ML estimates for materials that may not exist (not simulated directly).

crystal & symmetry & theory & energy of formation [eV/atom] \\
\hline
tetragonal La4 Rh1 & I4₁/amd & ML-r²SCAN & -0.4 \\
orthorhombic Au3 Ni3 Ti2 & Pmm2 & ML-revTPSS & -0.4 \\
tetragonal Cu3 Ir3 O18 Os2 Ru4 & I4/m & ML-r2SCAN+U & -1.0 \\
monoclinic Al1 Ni2 O12 P1 Rh4 & Cm & ML-r²SCAN & -1.4 \\
triclinic Ag2 H30 O8 Ta4 Ti32 & P1̄ & ML-r2SCAN+rVV10 & -0.9 \\
trigonal Ba1 O8 Th1 V2 & P3̄m1 & ML-PBE0 & -3.1 \\
orthorhombic Ba1 Ge4 O27 Sn9 & Cmcm & ML-r²SCAN & -1.9 \\
trigonal Ag4 Cr2 Nd1 Si1 Te9 & P3̄m1 & ML-HSE06+D3 & -0.4 \\
tetragonal Ir3 Si4 Y2 Zn1 & P4̄m2 & ML-r²SCAN & -0.9 \\
tetragonal Fe1 O4 Pa1 & I4₁md & ML-r2SCAN+U & -2.9 \\
monoclinic Au3 In15 La10 Zn2 & C2 & ML-r²SCAN & -0.7 \\
trigonal In4 La1 Zn1 & P3m1 & ML-r²SCAN & -0.3 \\